Machine-learning estimates, not calculations

Q: What does estimated r2SCAN+rVV10 give for a film of monoclinic Cu6Sn5(110) on tetragonal WSi2(101)?
A: The W_sep is 2.31 J/m².

Q: What does estimated r2SCAN+rVV10 give for a film of cubic CuS2(100) on cubic Nb(100)?
A: The W_sep is 5.15 J/m².

Task: estimate the estimated r2SCAN+rVV10 result for I4/mmm Pa(110) on F-43m GaP(110) (remark: this method failed a lab check: work of separation).
Answer: W_sep 2.38 J/m²

Task: estimate the estimated r2SCAN+rVV10 result for a film of rhombohedral Sb(01-15) on tetragonal TiGa3(001).
Answer: W_sep 1.51 J/m²